Task: estimate the ML-DFT (r2SCAN) result for Ca4Nb2Ga3C3 (C2/c).
Answer: plasma frequency 2.45 eV

Task: estimate the ML-DFT (r2SCAN) result for Mg2NbIn (P4/mmm).
Answer: plasma frequency 3.93 eV

Q: What does ML-DFT (r2SCAN) give for Y3Ag2Nb (P4/mmm)?
A: The plasma frequency is 3.79 eV.

Task: estimate the ML-DFT (r2SCAN) result for Be10Co3Ni2Ir3N2 (Fm-3m).
Answer: plasma frequency 3.44 eV

Q: What does ML-DFT (r2SCAN) give for TaBe3Co4Pd2Pt3 (P4/mmm)?
A: The plasma frequency is 3.63 eV.

Task: estimate the ML-DFT (r2SCAN) result for Sc2Mg5Zn (Amm2).
Answer: plasma frequency 3.63 eV

Task: estimate the ML-DFT (r2SCAN) result for Y6Rh5Ga (Immm).
Answer: plasma frequency 3.93 eV

Q: What does ML-DFT (r2SCAN) give for Ba3Mg2Sc3In3Pt4 (I-4m2)?
A: The plasma frequency is 2.43 eV.